Estimated by a model fitted to DFT

Calculations on Zn in place of one B atom paired with Zn in place of one B atom in bulk hexagonal BN with estimated HSE06 (remark: shallow levels aren't counted) yield a ε(+1/0) − E_V of 0.48 eV.
Calculations on a complex of C on the Zr site and substitutional Cl on the O sublattice in m-ZrO2 with estimated HSE06 yield a binding energy (positive if they attract) (Fermi level at mid-gap) of 1.98 eV.
Calculations on sodium substituting for silicon next to a missing silicon atom in 4H-SiC [P63mc] with ML-estimated HSE06 yield a pair binding energy at total charge -4 of -0.81 eV.
With estimated HSE06, we obtain for an interstitial O atom adjacent to interstitial Cu in α-quartz SiO2 a binding energy in the neutral charge state of 4.77 eV.